Machine-learning estimates, not calculations

Task: estimate the ML-predicted HSE06 result for a nearest-neighbor pair of substitutional Te on the O sublattice and La on the Hf site in ferroelectric orthorhombic HfO2.
Answer: neutral-state association energy 1.69 eV

Task: estimate the ML-predicted HSE06 result for the Ni_Ga-V_Ga complex in wurtzite GaN.
Answer: binding energy (positive if they attract) (Ni_Ga(-1) + v_Ga(-1) → Ni_Ga–v_Ga(-2)) -0.04 eV